# Machine-learning estimates for real and hypothetical materials (not first-principles results)

When Sr(VO)2(PO4)2 [Fdd2] is calculated with ML-r2SCAN+U, the elastic constant (C33) is 215 GPa. When PtHf6P2 [#12] is calculated with ML-r²SCAN, the elastic constant (C33) is 244 GPa. When AlBaLi [#62] is calculated with ML-r²SCAN, the elastic constant (C33) is 34 GPa. When CuAl6S5 [#12] is calculated with ML-r²SCAN, the elastic constant (C33) is 148 GPa. We ran ML-r²SCAN on TiGe2BiSbO10 [#163] and found that its elastic constant (C33) is 226 GPa. When CaMgS2 [#123] is calculated with ML-r2SCAN+rVV10, the elastic constant (C33) is 146 GPa. When SrH2 [Pnma] is calculated with ML-r²SCAN, the elastic constant (C33) is 76 GPa. We ran ML-r²SCAN on TiMg2Rh3 [P4/mmm] and found that its elastic constant (C33) is 242 GPa.